Calculated results with some random noise added

At the approximate HSE06 level, O substituting for C beside Ga replacing a Si atom in 4H-SiC shows a binding energy for Ga_Si(-1) + O_C(0) → Ga_Si–O_C(-1) of 0.74 eV. According to approximate HSE06, a complex of Si occupying one Hf site and C on the O sublattice at nearest-neighbour separation in monoclinic HfO2 has an association energy for C_O(+2) + Si_Hf(0) → C_O–Si_Hf(+2) of 3.17 eV. According to approximate HSE06, a complex of substitutional W on the Hf sublattice and an Y_Hf substitution in HfZrO4 (space group Pc) (an ordered alloy) has a binding energy of the complex formed via W_Hf(+2) + Y_Hf(-1) → W_Hf–Y_Hf(+1) of 0.37 eV. According to approximate HSE06, Sc substituting for Mg next to an extra, interstitial H atom in MgO (space group Fm-3m) has a neutral-state association energy of 3.18 eV.